Predictions of a model fitted to DFT for known or invented materials:

the junction between In0.25Ga0.75P0.1875Sb0.8125 and InAlAs (In content 56.25%), pseudomorphic on InP(110) was studied in ML-HSE06 + SOC (remark: this method failed a lab check), where its conduction band lineup (In0.5625Al0.4375As measured from In0.25Ga0.75P0.1875Sb0.8125) equals -0.18 eV. Migration of the oxygen vacancy in Ge3ZrO8 (space group P1, triclinic) (ion charge: -2, path: the easiest) was studied in ML-HSE06 on a learned potential's paths, where its migration barrier Em equals 0.76 eV. Within an ML model of a learned potential, a-S81Ge19 is found to have a ρ of 2.23 g/cc. Within ML-r2SCAN, KBi(SO4)Cl2 (space group P212121) is found to have a predicted bandgap of 4.50 eV. V2Mn5Co2Al3 (space group P-3m1, trigonal) was studied in ML-PBEsol, where its E_form equals -0.34 eV/atom. Within ML-r2SCAN+rVV10, a (010)-oriented surface of TaSbO4 (space group Pc, monoclinic) is found to have a specific surface energy of 0.97 J/m^2. Within ML-r2SCAN+rVV10 with HSE06 band edges, Nb(110)/LaPO4(010) is found to have a φBn of 2.78 eV. Within ML-r2SCAN, a (100)-oriented surface of TiTa3B4 (space group Pmm2, orthorhombic) is found to have a specific surface energy of 3.66 J/m^2. Within ML-r2SCAN+rVV10, a-Si0.61C0.17H0.22 (mass density 1.875 g cm⁻³) (remark: a learned potential made the glass) is found to have a Young's modulus of 72 GPa. a-Sb54Se19Te15Sn12 was studied in ML-r2SCAN+rVV10 (remark: a learned potential made the glass), where its Young's modulus equals 28.0 GPa. a-SiO2-K2O-B2O3 (molar ratio 69.3:22.9:7.8) was studied in ML-r2SCAN (remark: a learned potential made the glass), where its εs equals 5.58. A (0001)-oriented surface of strontium disilicide (space group P-3m1, trigonal) was studied in ML-RPBE, where its nitrogen adsorption energy calculated with the RPBE functional equals -0.40 eV. Ca2InRuO6 (space group P21/c, monoclinic) was studied in ML-r2SCAN, where its bulk modulus B equals 167 GPa. Within ML-r2SCAN, Cu7MgGe8O24 (space group C2/c, monoclinic) is found to have an electronic part of the relative permittivity (εel) of 3.62. monoclinic CoGe(100) grown on trigonal V6C5(0001) was studied in ML-r2SCAN+rVV10 (remark: this method failed a lab check), where its work of interfacial separation equals 4.09 J/m^2. TmCuS2 (space group Pnma, orthorhombic) was studied in ML-HSE06 (remark: 4f levels left out), where its predicted bandgap equals 2.66 eV. Within ML-r2SCAN, Rb2Y2Te3Se (space group P3m1) is found to have a G of 19.8 GPa. Mg2CdBi2 (space group P3m1, trigonal) was studied in ML-r2SCAN+rVV10, where its predicted bandgap equals 0.00 eV. a film of α-MoGe2(101) on TiO2(110) [P42/mnm] was studied in ML-r2SCAN+rVV10 with HSE06 band edges (remark: this method failed a lab check), where its φBn equals 0.44 eV. the junction between β-(Al0.625Ga0.375)2O3 and β-Al0.25In0.25Ga1.5O3, pseudomorphic on β-AlGaO3(010) was studied in an ML model of a dielectric-dependent hybrid + SOC (remark: this method failed a lab check), where its valence band lineup (β-Al1.25Ga0.75O3 measured from β-Al0.25In0.25Ga1.5O3) equals -0.13 eV. Within ML-r2SCAN, LiMgInF6 (space group P321, trigonal) is found to have an E_form of -3.25 eV/atom. Au3Sn2Sb2 (space group C2/m) was studied in ML-r2SCAN+rVV10, where its E_form equals -0.03 eV/atom. Within ML-r2SCAN, a (111)-oriented surface of CuPt3 (space group Pm-3m, cubic) is found to have a work function Φ of 5.42 eV. Cr7Sb18N6 (space group Pnnm, orthorhombic) was studied in ML-r2SCAN, where its G equals 39.5 GPa.